Machine-learning estimates, not calculations

| Compound | System | Method | Result |
|---|---|---|---|
| monoclinic ZrO2 | complex of Si in place of one Zr atom and a N_i interstitial | estimated HSE06 | binding energy of the complex formed via Si_Zr(0) + N_i(-1) → Si_Zr–N_i(-1) 1.21 eV |
| silicon | Fe_i-Li_i complex | ML-estimated HSE06 | binding energy (positive if they attract) (Fe_i(0) + Li_i(+1) → Fe_i–Li_i(+1)) 0.17 eV |